Machine-learning estimates, not calculations

[ML-r2SCAN+rVV10] Ti(0001) on a LaInO₃(100) substrate (remark: this method failed a lab check: a work of adhesion's change between two substrates): work of separation W_sep = 3.96 J/m2
[ML-r2SCAN+rVV10] monoclinic HfZrO₄(102̄) [ferroelectric hafnia (210)]/orthorhombic Ca₂SiO₄(010) interface: work of separation W_sep = 2.47 J/m2
[ML-r2SCAN+rVV10] Fm-3m Pb(111) on P-3m1 TiSe2(0001): work of separation W_sep = 0.68 J/m2
[ML-r2SCAN+rVV10] tetragonal Ta₄N₅(100)/cubic NbN(100) interface: work of separation W_sep = 2.36 J/m2
[ML-r2SCAN+rVV10] body-centered cubic Li(100)/tetragonal Ba₂ZrO₄(001) interface (remark: this method failed a lab check: work of separation): work of separation W_sep = 0.78 J/m2
[ML-r2SCAN+rVV10] B32 LiGa(100)/hexagonal K₃Bi(0001) interface (remark: this method failed a lab check: work of separation): work of separation W_sep = 0.63 J/m2
[ML-r2SCAN+rVV10] P6/mmm LaCu2(0001) on Imm2 Cu2SnTe3(101): work of separation W_sep = 1.69 J/m2
[ML-r2SCAN+rVV10] cubic PbSe(100)/rhombohedral KLaS₂(0001) interface: work of separation W_sep = 0.22 J/m2
[ML-r2SCAN+rVV10] hexagonal Hf₅Si₃(0001)/loellingite FeAs₂(010) interface (remark: this method failed a lab check: work of separation): work of separation W_sep = 3.14 J/m2
[ML-r2SCAN+rVV10] trigonal Co₂AlSi₂(112̄0)/hexagonal Co(0001) interface: work of separation W_sep = 4.24 J/m2
[ML-r2SCAN+rVV10] tetragonal AgYTe₂(100)/SiO₂(001) [P4₁2₁2] interface: work of separation W_sep = 1.48 J/m2
[ML-r2SCAN+rVV10] L12-ordered CuAu₃(100)/NaCl-type GdSb(100) interface: work of separation W_sep = 1.94 J/m2
[ML-r2SCAN+rVV10] α-W(111)/monoclinic Ba₂Bi₂O₅(101̄) interface (remark: this method failed a lab check: work of separation): work of separation W_sep = 2.38 J/m2
[ML-r2SCAN+rVV10] CuAu-I-type MnPt(001)/t-HfO₂(001) interface (remark: this method failed a lab check: work of separation): work of separation W_sep = 1.57 J/m2
[ML-r2SCAN+rVV10] I4/m Ti5Se4(110) on P63/mmc La(0001): work of separation W_sep = 1.77 J/m2
[ML-r2SCAN+rVV10] hexagonal TiB₂(101̄2)/D03-ordered Fe₃Al(110) interface: work of separation W_sep = 4.67 J/m2